At the ML-r2SCAN level, Ir3Pt7Ge2 (I4/mmm) shows a second-order elastic constant C11 of 369 GPa. At the ML-r2SCAN shifted to the HSE06 gap level, KIn4Sb2RuO15 (P2) shows a n(589 nm) of 2.46.